# Properties predicted by machine learning for materials that may not exist

formula; theory; remark; work of separation [J m⁻²]
Im-3m Fe (100) on a P63/mmc MoTe2 (0001) substrate; ML-r2SCAN+rVV10; this method failed a lab check; 1.09
C2/c Y2MoO6 (100) on a F-43m GaP (110) substrate; ML-r2SCAN+rVV10; this method failed a lab check; 0.88
Pnma SrCaSi (001) on a Fm-3m Cs2SnCl6 (110) substrate; ML-r2SCAN+rVV10; this method failed a lab check; 1.28
P-3m1 PtSe2(0001) on Fm-3m Ir2P(100), fit 2; ML-r2SCAN+rVV10; this method failed a lab check; 2.32
Fm-3m NbN (100) on a P-62m SrAs (10-10) substrate; ML-r2SCAN+rVV10; this method failed a lab check; 1.24
P42/mnm MoO2 (100) on a Fm-3m MgO (100) substrate; ML-r2SCAN+rVV10; this method failed a lab check; 0.57
P213 OsSi (110) on a R3m RbIO3 (11-20) substrate; ML-r2SCAN+rVV10; this method failed a lab check; 1.75
Fd-3m MgIn2S4(100) on F-43m AlP(111)A; ML-r2SCAN+rVV10; this method failed a lab check; 2.09
I4/mcm CsN3(100) on Pnma GeSe(100); ML-r2SCAN+rVV10; this method failed a lab check; 0.29
Pm-3m ZrRu (110) on a Cc Cu2SiSe3 (010) substrate; ML-r2SCAN+rVV10; this method failed a lab check; 2.62
Fm-3m CaO (100) on a Pnma LaInO3 (001) substrate; ML-r2SCAN+rVV10; this method failed a lab check; 0.94
Fm-3m CaSe(100) on C2/c CaGa4O7(110); ML-r2SCAN+rVV10; this method failed a lab check; 1.19
Pm-3m LaPb3 (111) on a P-3m1 Pr2O3 (0001) substrate; ML-r2SCAN+rVV10; this method failed a lab check; 0.82
I-42d CuAlSe2 (101) on a Fm-3m TbTe (100) substrate; ML-r2SCAN+rVV10; this method failed a lab check; 0.89
I4/mmm Hf3Te2(001) on P4mm BaTiO3(100); ML-r2SCAN+rVV10; this method failed a lab check; 0.50
Im-3m V(110) on Pm-3m NbO(110); ML-r2SCAN+rVV10; this method failed a lab check; 3.80
P63/mmc Mg (10-10) on a R-3m NiBr2 (0001) substrate; ML-r2SCAN+rVV10; this method failed a lab check; 0.50
Fm-3m TiC (100) on a F-43m GaAs (111)B substrate, fit 2; ML-r2SCAN+rVV10; this method failed a lab check; 1.38
Pbcn FeAl3Si2 (001) on a R-3m SrUO4 (11-20) substrate; ML-r2SCAN+rVV10; this method failed a lab check; 2.65
Cmcm TiSi2 (010) on a P4/nmm ThOS (001) substrate, fit 2; ML-r2SCAN+rVV10; this method failed a lab check; 1.46
P42/mnm MoO2 (001) on an I41/a SrWO4 (001) substrate; ML-r2SCAN+rVV10; this method failed a lab check; 1.61
P4/mbm RbAlF4 (100) on a P63mc CdBr2 (0001) [4H polytype] substrate; ML-r2SCAN+rVV10; this method failed a lab check; 0.21
P213 RuSi (100) on a P4/mbm Hf3Si2 (100) substrate; ML-r2SCAN+rVV10; this method failed a lab check; 4.35
R-3m KLaO2 (10-14) on a Fm-3m Cs2PbCl6 (100) substrate; ML-r2SCAN+rVV10; this method failed a lab check; 0.19